ML estimates for possibly hypothetical materials (not calculations)

ML-r²SCAN+rVV10 with HSE06 band edges gives sillenite Bi12SiO20(100) with an orthorhombic YSi(001) overlayer (remark: this method failed a lab check) an electron barrier height of 0.51 eV. ML-r²SCAN+rVV10 with HSE06 band edges gives tetragonal InGaP2(112) [zincblende (110)] with a TaN(10-10) (P-62m) overlayer (remark: this method failed a lab check) an electron barrier height of 0.86 eV. ML-r²SCAN+rVV10 with HSE06 band edges gives cubic TiNiSn(100) with a fcc Al(100) overlayer (remark: this method failed a lab check) an electron barrier height of -0.01 eV. ML-r²SCAN+rVV10 with HSE06 band edges gives palmierite-type Sr3V2O8(0001) with a MAX-phase Zr2InN(0001) overlayer (remark: this method failed a lab check) an electron barrier height of 0.42 eV. ML-r²SCAN+rVV10 with HSE06 band edges gives cubic CoAl2O4(100) with a FeB-type ZrGe(010) overlayer (remark: this method failed a lab check) an electron barrier height of 2.64 eV. ML-r²SCAN+rVV10 with HSE06 band edges predicts that ε-GaSe(0001) with a tetragonal CoPt(100) overlayer (remark: this method failed a lab check) has an electron barrier height of 0.56 eV. ML-r²SCAN+rVV10 with HSE06 band edges gives rhombohedral CaSnF6(01-12) with a cubic NbO(110) overlayer (remark: this method failed a lab check) an electron barrier height of 0.63 eV. ML-r²SCAN+rVV10 with HSE06 band edges gives trigonal CaMg2N2(0001) with a hexagonal YB2(10-11) overlayer (remark: this method failed a lab check) an electron barrier height of 1.59 eV. ML-r²SCAN+rVV10 with HSE06 band edges gives tetragonal AgInSe2(101) with a fcc Pt(100) overlayer (remark: this method failed a lab check) an electron barrier height of 0.04 eV. ML-r²SCAN+rVV10 with HSE06 band edges gives hexagonal WSe2(0001) with a fcc Cu(111) overlayer (remark: this method failed a lab check) an electron barrier height of 0.53 eV. ML-r²SCAN+rVV10 with HSE06 band edges predicts that tetragonal AgInS2(101) with a cubic TiC(100) overlayer (remark: this method failed a lab check) has an electron barrier height of 0.50 eV. ML-r²SCAN+rVV10 with HSE06 band edges gives hexagonal ZnO(10-10) with a cubic TiRu(111) overlayer (remark: this method failed a lab check) an electron barrier height of -0.09 eV. ML-r²SCAN+rVV10 with HSE06 band edges predicts that cubic AlP(110) with a tetragonal CrO2(100) overlayer (remark: this method failed a lab check) has an electron barrier height of 1.38 eV. ML-r²SCAN+rVV10 with HSE06 band edges gives fluorite CaF2(111) with a tetragonal TiAlN2(110) [rock salt (100)] overlayer (remark: this method failed a lab check) an electron barrier height of 1.68 eV. ML-r²SCAN+rVV10 with HSE06 band edges predicts that α-BiTaO4(110) with a rhombohedral MoB2(10-14) overlayer (remark: this method failed a lab check) has an electron barrier height of 1.26 eV. ML-r²SCAN+rVV10 with HSE06 band edges gives cubic CaS(100) with a tetragonal MoO2(101) overlayer (remark: this method failed a lab check) an electron barrier height of 1.32 eV.